Crystal, Space group, Case, Functional, Remark, Result
monoclinic TbGeO3Cl, C2/m, -, ML-r2SCAN meta-GGA, -, static dielectric constant 10.5
NH4CsF2, Pnma, S on F's site, ML-r²SCAN with HSE06 band edges, further charges may be stable, transition level above valence band (+1/0) 3.32 eV
film of AuGa2 on β-Ga2O3(-201), -, -, ML-r2SCAN meta-GGA, -, interface energy 0.97 J/m²
Ti2V2C3, C2/m, (100) surface, ML-r2SCAN meta-GGA, -, surface energy 3.19 J/m²
rhombohedral ZrTa2O7, R-3m, at T = 300 K, ML-r²SCAN+rVV10, -, isotopically pure lattice thermal conductivity 4.4 W/(m K)
orthorhombic AgAs, P212121, -, ML-r2SCAN meta-GGA, -, bulk modulus 60 GPa
Cr3Sb, Pm-3n, -, ML-r2SCAN meta-GGA, -, predicted band gap 0.00 eV
monoclinic Ba2CaAl2As4, C2/m, substitutional carbon impurity at the arsenic site (C_{As}), ML-DD-RSH-CAM, further charges may be stable, transition level above valence band (0/-1) 0.01 eV
monoclinic Ag2HgGeSeS3, Cm, at T = 300 K, ML-r2SCAN meta-GGA, -, isotopically pure lattice thermal conductivity 0.35 W/(m K)
Sr6Zn8IrPd7, Immm, -, ML-r2SCAN meta-GGA, -, bulk modulus 64 GPa
cubic YNa, Fm-3m, -, ML-r²SCAN+rVV10, -, formation energy 0.15 eV per atom
rhombohedral AgCoO2 (silver cobalt oxide), R-3m, temperature: 300, ML-r2SCAN meta-GGA, -, mean lattice thermal conductivity with one isotope of each element at 300 K by the Boltzmann equation in r2SCAN 87 W/(m K)
BaNbO2(SbO4), P21/c, -, ML-r2SCAN meta-GGA, -, mean electron effective mass 1.69 electron masses
Nb(110) on a Hf-terminated HfB2(0001) substrate, -, -, ML-r²SCAN+rVV10, this method failed a lab check, work of separation 4.55 J/m²
"NaCl-type KI(110)/RbVO3(100) (Amm2), lattice match 4", -, -, ML-r²SCAN+rVV10 with HSE06 band edges, -, valence offset (film less substrate) 1.80 eV
KNaZnSiSe4, P4/nbm, -, ML-r²SCAN+rVV10, -, shear modulus 16.5 GPa
Al3Pt, Pnma, (121) surface, an ML model of the study of adsorption in HSE06 (starting from r²SCAN's structures), -, adsorption energy of COOH by HSE06 -1.58 eV
"HgCdS (Hg fraction 0.5)/InGaP (In fraction 0.9375) heterostructure, (001) orientation, at the in-plane lattice constant of Hg0.5Cd0.5S", -, -, ML-HSE06 + spin-orbit coupling, this method failed a lab check, electron barrier from the first layer into the second 0.68 eV
ML WS2/ZrSiTe interface, -, -, ML-r²SCAN+rVV10, -, unrelaxed work of separation 0.28 J/m²
monoclinic InGaTe3(110) surface, Cm, from the bulk band edges, ML-HSE06 hybrid DFT, -, ionization potential 5.28 eV
trigonal Gd2O2Te (gadolinium oxytelluride), P-3m1, -, ML-HSE06 hybrid DFT, -, electronic permittivity 5.95
orthorhombic KSb(011) surface, P212121, -, ML-r²SCAN+rVV10, -, ionization potential 2.62 eV
BaVSe4, Pc, "(010) surface, from the bulk band edges", ML-HSE06 hybrid DFT, -, ionization potential 5.39 eV
Ag3NbSe2S2, Cmm2, "Ti on Nb's site, in the growth that favours it most", ML-r²SCAN+rVV10 with HSE06 band edges, further charges may be stable, formation energy with Fermi level in mid gap 0.15 eV
a-Ta18.3Si15.6O44.3N21.8, -, -, ML-r2SCAN meta-GGA, a learned potential made the glass, predicted gap with tail states 2.42 eV
monoclinic Li6Ca4Ti3RhO16, C2, -, ML-r2SCAN meta-GGA, -, bulk modulus 107 GPa
monolayer ZrS3 on VTe2, -, -, ML-r²SCAN+rVV10, -, unrelaxed work of separation 0.30 J/m²
amorphous Si52In48 oxide, -, -, ML-r²SCAN+rVV10, a learned potential made the glass, density 4.43 g/cm³
trigonal La4Mg3Zn2, P3m1, -, ML-r2SCAN meta-GGA, -, plasma frequency 2.08 eV
tetragonal GeS2 (germanium(IV) sulfide), I-42d, substitutional nitrogen impurity at the sulfur site (N_{S}), ML-r²SCAN with HSE06 band edges, further charges may be stable, transition level above valence band (0/-1) 1.19 eV
"In0.1875Ga0.8125As0.1875P0.8125/GaAs0.125P0.5Sb0.375 heterostructure, (001) orientation, at the in-plane lattice constant of Si0.6875Ge0.3125", -, -, ML-HSE06 + spin-orbit coupling, this method failed a lab check, electron barrier from the first layer into the second 0.04 eV
VAg2, P63/mmc, (11-22) surface, ML-r2SCAN meta-GGA, -, work function 4.20 eV